Surrogate-model predictions

formula	functional	remark	result
K(100) [Im3̄m]/RuAl(110) [Pm3̄m] interface	surrogate r²SCAN+rVV10	-	work per unit area to separate the interface into two free surfaces 1.21 J m-2
P213 RuGe(100) on I4/mmm CaO2(001)	surrogate r²SCAN+rVV10	-	work per unit area to separate the interface into two free surfaces 3.21 J m-2
ZrSe₃(001) [P2₁/m]/Si₃Ge(112) [P4̄m2] [diamond structure (110)] interface	surrogate r²SCAN+rVV10	-	work per unit area to separate the interface into two free surfaces 0.73 J m-2
Re(0001) on NiGe(011) (MnP structure)	surrogate r²SCAN+rVV10	this method has passed no lab check, and failed one on pairs that react	reversible work per unit area to separate the interface into two free surfaces 2.94 J m-2
ZrRh₃(110) [Pm3̄m]/ZrRu(100) [Pm3̄m] interface	surrogate r²SCAN+rVV10	-	work per unit area to separate the interface into two free surfaces 5.1 J m-2
Pnma NaMgF3(010) on P-3m1 BaMg2As2(0001)	surrogate r²SCAN+rVV10	-	work per unit area to separate the interface into two free surfaces 0.9 J m-2
P4/mbm V3B2(201) on I-42d CaGeN2(001)	surrogate r²SCAN+rVV10	this method failed a lab check: work of separation	work per unit area to separate the interface into two free surfaces 3.15 J m-2
Pt₂Si(100) [I4/mmm]/Fe(110) [Im3̄m] interface	surrogate r²SCAN+rVV10	-	work per unit area to separate the interface into two free surfaces 4.26 J m-2
VN(100) [Fm3̄m]/InSe(0001) [R3m] interface	surrogate r²SCAN+rVV10	this method failed a lab check: work of separation	work per unit area to separate the interface into two free surfaces 0.45 J m-2
Hf₅Ge₃(0001) [P6₃/mcm]/Li₃Sb(111) [Fm3̄m] interface	surrogate r²SCAN+rVV10	this method failed a lab check: work of separation	work per unit area to separate the interface into two free surfaces 1.61 J m-2
InGaN₂(100) [Pmc2₁] [wurtzite (11-20)]/B₆As(011̄2) [R3̄m] interface	surrogate r²SCAN+rVV10	-	work per unit area to separate the interface into two free surfaces 3.31 J m-2
Ba(110) on SiO2(111) (α-cristobalite structure)	surrogate r²SCAN+rVV10	this method failed a lab check: a work of adhesion's change between two substrates	reversible work per unit area to separate the interface into two free surfaces 1.52 J m-2